Estimated by a model fitted to DFT

interface between TiN (001) and berlinite-structured AlPO4 (10−12) by ML-r2SCAN+rVV10 (remark: this method failed a lab check: a work of adhesion's change between two substrates) => work of separation 0.7 J/m²
HfSi2 (001) with a Sb (0001) overlayer by ML-r2SCAN+rVV10 => work of separation 0.8 J/m²
RuAs2 (010) with a Co2MnGa (110) overlayer by ML-r2SCAN+rVV10 (remark: this method failed a lab check: work of separation) => work of separation 2.8 J/m²
Pm-3m RuAl(100) on C2/m CuAl(11-2) by ML-r2SCAN+rVV10 => work of separation 5.4 J/m²
CuSe2 (101) with a TiW (100) [bcc (100)] overlayer by ML-r2SCAN+rVV10 => work of separation 4.6 J/m²
Pnma CsPbBr3(010) on F-43m CdS(100) by ML-r2SCAN+rVV10 => work of separation 0.7 J/m²
P63/mmc Ru(10-10) on Cmcm YSi(010) by ML-r2SCAN+rVV10 => work of separation 4.2 J/m²
P3221 SiO2(10-11) on P-6m2 GaSe(0001) by ML-r2SCAN+rVV10 => work of separation 0.3 J/m²
MgTe2 (100) with an Ag2BaSnS4 (001) overlayer by ML-r2SCAN+rVV10 => work of separation 0.8 J/m²
interface between La (001) and β-YF3-structured YF3 (001) by ML-r2SCAN+rVV10 (remark: this method failed a lab check: a work of adhesion's change between two substrates) => work of separation 1 J/m²
HfGe2 (001) with an Ag3Sn (001) overlayer by ML-r2SCAN+rVV10 => work of separation 1.5 J/m²
LaP (100) with a δ-NbN (100) overlayer by ML-r2SCAN+rVV10 (remark: this method failed a lab check: work of separation) => work of separation 1.2 J/m²
Tm (10-10) with a Nb21S8 (110) overlayer by ML-r2SCAN+rVV10 => work of separation 3.2 J/m²
InBr (010) with a HfSe2 (0001) overlayer by ML-r2SCAN+rVV10 => work of separation 0.3 J/m²
LiTa3O8 (110) with a HoRh (100) overlayer by ML-r2SCAN+rVV10 (remark: this method failed a lab check: work of separation) => work of separation 1.9 J/m²
Co(0001) on IrO2(101) (rutile structure) by ML-r2SCAN+rVV10 (remark: this method has passed no lab check, and failed one on pairs that react) => work of separation 3.3 J/m²
Tl(0001) on PtSi(111) (MnP structure) by ML-r2SCAN+rVV10 (remark: this method has passed no lab check, and failed one on pairs that react) => work of separation 1.4 J/m²
interface between Zr (0001) and rhenium diboride-structured ReB2 (11−20) by ML-r2SCAN+rVV10 (remark: this method has passed no lab check, and failed one on pairs that react) => work of separation 5.3 J/m²
Fm-3m Au(100) on I-42d SiO2(101) by ML-r2SCAN+rVV10 (remark: this method failed a lab check: work of separation) => work of separation 1.7 J/m²
interface between W (110) and wurtzite-structured AlN (10−10) by ML-r2SCAN+rVV10 (remark: this method failed its lab check) => work of separation 3.3 J/m²
TiO2 (112) (I41/amd) with a FePt (001) overlayer by ML-r2SCAN+rVV10 (remark: this method failed a lab check: work of separation) => work of separation 1.9 J/m²
SiO2 (001) (P41212) with a Lu2Ti2O7 (100) overlayer by ML-r2SCAN+rVV10 => work of separation 2.3 J/m²
Re (10-11) with a TbTe (100) overlayer by ML-r2SCAN+rVV10 => work of separation 2.4 J/m²
BaAl2O4 (0001) with a GdAlO3 (110) overlayer by ML-r2SCAN+rVV10 => work of separation 2.5 J/m²
Nb3B2 (110) with a Pt2Si3 (0001) overlayer by ML-r2SCAN+rVV10 => work of separation 4.2 J/m²
NbRuSb (110) with a TiAlN2 (110) [rock salt (100)] overlayer by ML-r2SCAN+rVV10 (remark: this method failed a lab check: work of separation) => work of separation 1.8 J/m²
P-43m Cu3VSe4(100) on P4/nmm WO3(001) by ML-r2SCAN+rVV10 => work of separation 0.4 J/m²
ZnSb (100) with a TiGa3 (001) overlayer by ML-r2SCAN+rVV10 (remark: this method failed a lab check: work of separation) => work of separation 1.5 J/m²
Pt2Si (100) with a tetragonal YSi2 (101) overlayer by ML-r2SCAN+rVV10 => work of separation 2.9 J/m²
HgIn (10-14) with a Ti3SiC2 (10-12) overlayer by ML-r2SCAN+rVV10 => work of separation 1.7 J/m²
Bi (0001) with a Pd7Se2 (001) overlayer by ML-r2SCAN+rVV10 => work of separation 1.3 J/m²
tetragonal MoO2 (101) with a TiO (001) overlayer by ML-r2SCAN+rVV10 => work of separation 2.8 J/m²